Learned estimates of DFT results for possibly hypothetical materials (not simulated directly)

crystal	space group	method	remark	result
Ta63N27H10 glass (at.%, density 2.640 g/cm³)	-	ML-r²SCAN+rVV10	a learned potential made the glass	Young's modulus of elasticity 282 GPa
ScGa3Ni4O10	P4/mmm, #123	ML-r²SCAN+U	-	G-modulus 89 GPa